Machine-learning estimates (not simulated directly)

We ran ML-r²SCAN on orthorhombic As$_6$LaSi$_2$ [Cmc2$_1$] and found that its hole effective mass m$_h$* is 1.02 mₑ.
We ran ML-r2SCAN+rVV10 on orthorhombic Al$_2$Ba$_3$Bi$_4$ [Pnma] and found that its hole effective mass m$_h$* is 0.43 mₑ.
We ran ML-r²SCAN on tetragonal MnNaSe$_2$Tl [I$\bar{4}$m2] and found that its hole effective mass m$_h$* is 1.10 mₑ.
When monoclinic MnS$_2$Sc$_2$Se$_2$ [C2] is calculated with ML-r²SCAN, the hole effective mass m$_h$* is 0.93 mₑ.
We ran ML-r²SCAN on Li2ZrF6 [I-42d] and found that its hole effective mass m$_h$* is 9.5 mₑ.
We ran ML-r²SCAN on orthorhombic C$_2$Ca$_6$N$_7$P [P2$_1$2$_1$2] and found that its hole effective mass m$_h$* is 2.71 mₑ.
When monoclinic C$_{14}$H$_{18}$BrF$_2$NO$_3$ [P2$_1$] is calculated with ML-r2SCAN+rVV10, the hole effective mass m$_h$* is 13.1 mₑ.
When monoclinic Cs$_2$K$_3$O$_6$Tc [C2/m] is calculated with ML-r²SCAN, the hole effective mass m$_h$* is 8.2 mₑ.
We ran ML-r²SCAN on monoclinic Ba$_3$MoS$_6$ [P2$_1$/c] and found that its hole effective mass m$_h$* is 2.03 mₑ.
We ran ML-r2SCAN+rVV10 on monoclinic Ga$_5$KTe$_8$ [P2] and found that its hole effective mass m$_h$* is 0.68 mₑ.
We ran ML-r²SCAN on orthorhombic As$_2$GaLiZn [P2$_1$2$_1$2$_1$] and found that its hole effective mass m$_h$* is 0.36 mₑ.
We ran ML-HSE06 with spin-orbit coupling where it matters, averaged at 300 K, over all directions on cubic As$_8$Ga$_7$In [F$\bar{4}$3m] and found that its ⟨m$_h$*⟩ (HSE06) is 0.38 mₑ.
When monoclinic AgIn$_2$S$_2$Sb [Cm] (carriers: holes) is calculated with ML-HSE06 with spin-orbit coupling where it matters, averaged at 300 K, over all directions, the ⟨m$_h$*⟩ (HSE06) is 0.41 mₑ.
When orthorhombic LiO$_4$RhTi [Imma] is calculated with ML-r²SCAN, the hole effective mass m$_h$* is 2.20 mₑ.
When Cs3BiV2O8 [P-3m1] is calculated with ML-r²SCAN, the hole effective mass m$_h$* is 4.9 mₑ.
We ran ML-r²SCAN on orthorhombic Cd$_3$O$_5$Sr$_2$ [Immm] and found that its hole effective mass m$_h$* is 1.05 mₑ.